Machine-learning estimates, not calculations

At the estimated HSE level, the (Mg_{C}–Fᵢ) defect complex in C in Fd3̄m, cubic shows a binding energy (positive if they attract) (Mg_C(-2) + F_i(-1) → Mg_C–F_i(-3)) of -1.09 eV.